Estimated by a model fitted to DFT

Crystal; Theory; Remark; Result
orthorhombic BaZnOS(110) with a cubic perovskite RbCaF3(110) overlayer; ML-r2SCAN+rVV10; -; interface separation energy 0.85 J m⁻²
I41/amd HfSiO4(110) on P21/m V2O5(001); ML-r2SCAN+rVV10; -; interface separation energy 0.29 J m⁻²
Im-3m Li(111) on Fm-3m DyH2(111); ML-r2SCAN+rVV10; -; interface separation energy 1 J m⁻²
hexagonal CdSe(0001)B with an orthorhombic VB(010) overlayer; ML-r2SCAN+rVV10; this method failed a lab check: work of separation; interface separation energy 2.39 J m⁻²
rhombohedral Sb(0001) with an orthorhombic YGe(010) overlayer; ML-r2SCAN+rVV10; -; interface separation energy 1.14 J m⁻²
I222 Ag2BaSnSe4(010) on P21/c Bi2O3(10-1); ML-r2SCAN+rVV10; -; interface separation energy 0.49 J m⁻²
Sr(111) on top of TiO2-ended cubic perovskite-type BaTiO3(001); ML-r2SCAN+rVV10; this method failed a lab check: a work of adhesion's change between two substrates; work of interfacial separation per unit area 2.35 J m⁻²
tetragonal Sr4As2O(001) with a trigonal CaIr2P2(10-10) overlayer; ML-r2SCAN+rVV10; -; interface separation energy 1.66 J m⁻²
cubic ScSe(100) with an orthorhombic TaNi3(010) overlayer; ML-r2SCAN+rVV10; -; interface separation energy 2.56 J m⁻²
R-3m RbDyO2(10-14) on P63mc MgTe(10-10); ML-r2SCAN+rVV10; -; interface separation energy 0.79 J m⁻²
F-43m ZnSe(100) on P4/nmm CaHBr(001); ML-r2SCAN+rVV10; -; interface separation energy 0.34 J m⁻²
cubic ZnSe(110) with a tetragonal MnPd(101) overlayer; ML-r2SCAN+rVV10; this method failed a lab check: work of separation; interface separation energy 1.5 J m⁻²
tetragonal BaAu2O4(112) with a cubic Si(110) overlayer; ML-r2SCAN+rVV10; -; interface separation energy 4.32 J m⁻²
tetragonal ZnSnP2(100) with a cubic LuS(100) overlayer; ML-r2SCAN+rVV10; this method failed a lab check: work of separation; interface separation energy 1.04 J m⁻²
rhombohedral Sb2Te2Se(0001) with a B2 TbZn(111) overlayer; ML-r2SCAN+rVV10; this method failed a lab check: work of separation; interface separation energy 2.34 J m⁻²
β-BeO2H2(101) with a cubic Laves phase LuIr2(111) overlayer; ML-r2SCAN+rVV10; this method failed a lab check: work of separation; interface separation energy 1.02 J m⁻²